Wherever a method is named below, the value is a machine-learned estimate of what it would give, not a calculation or measurement. Some random noise has been added.

Applied to the interface between Pb(001) and Si-ended Mo3Si(110) (A15 structure) containing 0.38 ML of Cl (remark: this method has passed no lab check, and failed one on pairs that react), ML-r2SCAN+rVV10 gives the relaxed work of separation (cost per unit area of detaching the film, with the impurity on the more favourable face) as about 0.87 J/m2.
For a vacancy left by a missing Si atom with one Na atom in place of a host Hf atom as its nearest neighbour in hafnon, HfSiO4 (remark: all defects neutral), the ML-HSE06 binding energy is 3.3 eV.
At the ML-r2SCAN level, the segregation energy for the Rh2Ge (Co2Si type)/SiGe(001) interface with interstitial Zr (remark: an idealized interface) is -2.3 eV.
For a single Se atom replacing O adjacent to substitutional H on the O site in rutile SnO2 (remark: all defects neutral), the defect-defect binding energy at the ML-HSE06 level of theory is 0.31 eV.
For the nearest-neighbour configuration of P on the Se sublattice and substitutional Co on the W site in bulk 2H-WSe2, ML-HSE06 gives the binding energy (drop in energy from two distant neutral defects to one neutral pair) as 0.3 eV.
The ML-r2SCAN result for the segregation energy (minimum dopant energy over interface sites minus its energy within the semiconductor) of an extra H atom between lattice sites at the interface of Pt2Ge on Si(111) (remark: an idealized interface) is -0.7 eV.
The ML-HSE06 pair binding energy (energy of the isolated neutral defects minus that of the neutral pair) for the first-neighbour pair formed by an interstitial Ta atom and Mo at a site normally held by Ti in rutile TiO2 is 2.0 eV.
Result for the 1NN complex of N at a site normally held by Mo with the N adatom in monolayer MoTe2, ML-HSE06 level, pair binding strength (energy by which the neutral pair lies below its separate neutral constituents): 1.4 eV.
Going by ML-r2SCAN, the relaxed work of separation (impurity left on the energetically preferred surface) for Nb(110) deposited over F at an areal density of 2.6 nm^-2 on SrO-ended SrTiO3(001) (cubic perovskite structure) (remark: not checked against measurements) should be 0.83 J/m2.
Based on ML-HSE06, the neutral-interstitial binding energy for H at an interstitial site added to a vacant site bordered by four Be in substitutional positions in germanium is estimated at about 1.8 eV.
